# Values estimated by a neural network for materials that may not exist (not calculations)

Formula & Space group & System & Functional & Remark & Result \\
\hline
As(N3)Cl4 & P21/c & - & ML-DD-r2SCANH with spin-orbit coupling & - & estimated bandgap energy 6.0 eV \\
AgInS$_{2}$ & I-42d, No. 122 & substitutional As on the S site & ML-r2SCAN with HSE06 band edges & further charges may be stable & (−/0) defect level above the top of the valence band 1.1 eV \\